{"formula": "amorphous lanthanum titanium boron oxide (Ti/(La+Ti+B) = 0.18, B/(La+Ti+B) = 0.12)", "xc": "ML-r2SCAN+rVV10", "remark": "a learned potential made the glass", "tensile modulus [GPa]": 82}
{"formula": "LiSiTe8AsW5", "sg": "Pmma", "xc": "ML-r2SCAN", "incompressibility [GPa]": 40.8}
{"formula": "amorphous SiO2/HfO2 with an oxide layer of In, at 10.9×10¹⁴ cations/cm²", "xc": "ML-r2SCAN", "remark": "a learned potential made the glass; this method failed a lab check; the HfO2 is largely crystalline", "change in threshold voltage [V]": -0.168}
{"formula": "P30H22Br8Cd2Ge4O12", "sg": "P-1", "xc": "ML-HSE06", "estimated band-gap energy [eV]": 3.53}